Machine-learning estimates for known or invented materials.

| Formula | Theory | Remark | Barrier height for electrons going from the first layer to the second layer [eV] |
|---|---|---|---|
| BaZrO3/LaInO3 heterojunction on Ba0.5Pb0.5TiO3(001) | an ML model of a dielectric-dependent hybrid with spin–orbit coupling | this method failed a lab check | 0.26 |
| Sr0.5Ca0.5SnO3/SrZr0.75Hf0.25O3 heterojunction on Ba0.5Pb0.5SnO3(001) | an ML model of a dielectric-dependent hybrid with spin–orbit coupling | this method failed a lab check | 1.91 |
| β-(Al0.25Ga0.75)2O3/β-Al0.5In0.5GaO3 heterojunction on β-Al0.75Ga1.25O3(−201) | an ML model of a dielectric-dependent hybrid with spin–orbit coupling | this method failed a lab check | -0.34 |
| Ca0.5Pb0.5Zr0.5Hf0.5O3/SrHfO3 heterojunction on BaTiO3(001) | an ML model of a dielectric-dependent hybrid with spin–orbit coupling | this method failed a lab check | 0.37 |